In0.5Al0.4375Ga0.0625As–CdSe heterointerface (substrate: Zn0.125Cd0.875Se(001)) by ML-HSE06+SOC (remark: this method failed a lab check) -> Ev(first layer) - Ev(second layer) 0.7 eV
B2Ba2MgO6 [R-3m, rhombohedral], Ge_B by ML-r2SCAN with HSE06 band edges (remark: further charges may be stable) -> ε(+/0) − Ev 2.9 eV
AlPd3 [Pm-3m, cubic] by ML-r²SCAN -> resistivity ρ at 300 K 15 μΩ·cm
(La,W)Ox-inserted amorphous SiO2/HfO2 (inserted cations: 50% La, 50% W) by ML-r²SCAN (remark: a learned potential made the glass; this method failed a lab check; the HfO2 is largely crystalline) -> ΔVth -0.42 V
Ag3NaSe2 [C2/m, monoclinic] by ML-r2SCAN+rVV10 -> enthalpy of formation -0.4 eV/atom
amorphous silicon lithium oxide (Li/(Si+Li) = 0.15) by ML-r2SCAN+rVV10 (remark: a learned potential made the glass) -> Young's modulus 67 GPa
Co4Mn3O16Ti3 [R32, rhombohedral] by ML-HSE -> enthalpy of formation -2.1 eV/atom
InxAl1−xP (x = 0.6875)–Al0.375Ga0.625As0.8125P0.1875 heterointerface (substrate: InP(001)) by ML-HSE06+SOC (remark: this method failed a lab check) -> Ev(first layer) - Ev(second layer) -0.4 eV
H3Mg46N31 [P1, triclinic], at a temperature of 300 K by ML-r²SCAN -> κL (isotopically pure) 6 W m-1 K-1
Zr3Mo/Al2O3 interface, with 7 interfacial O atoms per nm² by ML-r²SCAN (remark: a learned potential made the glass) -> W_sep (unrelaxed) 2.6 J/m²
SrTiO3 (strontium titanate) [R-3, rhombohedral], neutral v_Ti, Ti-rich limit by ML-r²SCAN -> E_form 14.1 eV
Mg2Ni3Si5 [Cmc2_1, orthorhombic] by ML-r²SCAN -> modulus of rigidity 63 GPa
(Ac,Rb)Ox-inserted amorphous SiO2/HfO2 (inserted cations: 75% Ac, 25% Rb) by ML-r²SCAN (remark: a learned potential made the glass; this method failed a lab check; the HfO2 is largely crystalline) -> ΔVth -0.96 V
CMoZr [P4/nmm, tetragonal] by ML-r2SCAN, quasi-harmonic to first order -> r2SCAN-calculated average linear thermal expansivity at T = 300 K 5 ppm/K
In2AsP(001) covered by W by ML-r²SCAN -> interface energy per unit area 1.5 J/m²
Hg3Ga2S6 [C2], S on Ga's site by ML-r2SCAN+rVV10 with HSE06 band edges (remark: further charges may be stable) -> ε(+/0) − Ev 1.0 eV
C4Hf4O11Pb8S11 [P-1, triclinic] by ML-r²SCAN -> static εr 30
Zn0.0625Cd0.5625Mg0.375Te/Hg0.375Cd0.625Se0.5625Te0.4375 on CdTe(110) by ML-HSE06+SOC (remark: this method failed a lab check) -> Ec(second layer) - Ec(first layer) -1.3 eV
K2O12P4Sr [R-3, rhombohedral] by ML-r²SCAN -> static εr 6.4
AuAl2(111)/monolayer TiS3 by ML-r2SCAN+rVV10 with HSE06 band edges (remark: this method failed a lab check) -> electron barrier height 0.1 eV
a-AlSrSiON (33.1 at.% Al, 7.8 at.% Sr, 5.1 at.% Si, 27 at.% O and 27 at.% N) by ML-r2SCAN+rVV10 (remark: a learned potential made the glass) -> energy of formation ΔEf -2.2 eV/atom
Cr2O11Ru2 [R32, rhombohedral] by ML-r2SCAN+U (remark: without LO-TO splitting) -> highest Γ-point phonon frequency 973 cm-1
amorphous Sb91Sc9 oxynitride with 23% N by an ML model of a learned potential -> density ρ 5.0 g/cm³
Mn3GaC2 [P63/mmc], (11-20) surface by ML-r²SCAN -> specific surface energy 1.7 J/m²
Ca2SnO4 (calcium orthostannate) [Pbam, orthorhombic], O diffusion via vacancies, ion charge: -2, path: the easiest by ML-r2SCAN on a learned potential's paths -> migration barrier 0.8 eV
Br3Fr6I2 [C2/m, monoclinic], diffusion of interstitial Fr, path: the easiest by ML-r2SCAN+rVV10 on a learned potential's paths -> migration barrier 0.5 eV
orthorhombic Mo2C(010)/cubic C(111) by ML-r2SCAN+rVV10 with HSE06 band edges (remark: this method failed a lab check) -> electron barrier height 4.3 eV
Au5B2Mg3 [Pbam, orthorhombic] by ML-r²SCAN -> modulus of rigidity 35 GPa
S4SrY2 [Pnma, orthorhombic], K_Sr, Δμ at the growth limit of lowest defect ΔHf by ML-r2SCAN with HSE06 band edges (remark: further charges may be stable) -> defect formation enthalpy with the Fermi energy at midgap 0.0 eV
cubic Si(110) with a cubic MgTe2(100) overlayer, coincidence cell 4 by ML-r2SCAN+rVV10 with HSE06 band edges -> Ev(film) - Ev(substrate) -0.3 eV
Ba2PtSr [Cmmm, orthorhombic] by ML-r2SCAN+rVV10 -> bulk modulus K 15 GPa
InAlAs2(110) covered by LaPd5 by ML-r2SCAN with HSE06 band edges (remark: this method failed a lab check) -> electron barrier height 0.6 eV